Task: estimate the ML-r2SCAN meta-GGA result for orthorhombic Sc5RhMn2 (Pbam).
Answer: imaginary part of the interband dielectric function at 1.5 eV 23.6

Task: estimate the ML-r2SCAN with HSE06 band edges result for antisite tungsten on the beryllium sublattice (WBe) in orthorhombic Be3WN4 (Pmn2_1) (remark: further charges may be stable).
Answer: (+/0) CTL below the CBM 1.18 eV

Q: What does ML-r2SCAN+rVV10 give for orthorhombic Se10O19 (Pmc2_1)?
A: The volume per atom is 14.0 Å³ per atom.

Q: What does ML-r2SCAN + SOC give for Nb2KrF12 (C2/m)?
A: The band gap E_g including spin-orbit coupling (r2SCAN) is 4.04 eV.

Task: estimate the ML-HSE06 + SOC result for the SiSn (Sn fraction 0.125)/In0.4375Ga0.5625As0.875P0.125 interface on a (001) Si0.5Ge0.5 substrate.
Answer: predicted band gap E_g of the first layer 0.81 eV

Task: estimate the ML-r2SCAN meta-GGA result for monoclinic Sr2RhZn (P2_1/m).
Answer: lowest volume plasmon energy E_p 6.5 eV

Task: estimate the ML-r2SCAN meta-GGA result for monoclinic Be2Si2AsSb3 (C2) (at 300 K).
Answer: median MFP of heat-carrying phonons 520 nm

Q: What does ML-r2SCAN+rVV10 give for monoclinic BaBi (C2/c)?
A: The L* (CIELAB colour) is 69.1.